Surrogate-model predictions

According to estimated r2SCAN+rVV10, I4/mcm Zr2Si(101) on Fm-3m TiN(100) has a work of separation of 1.8 J/m².
According to estimated r2SCAN+rVV10, ZrSi2(001) on Mo3B2(100) has a work of separation of 4.38 J/m².
According to estimated r2SCAN+rVV10, Sr2Nb2O7(010) on orthorhombic CaSnO3(100) has a work of separation of 1.19 J/m².
According to estimated r2SCAN+rVV10, NbAu2(10-11) on Si2N2O(010) (remark: this method failed a lab check: work of separation) has a work of separation of 2.19 J/m².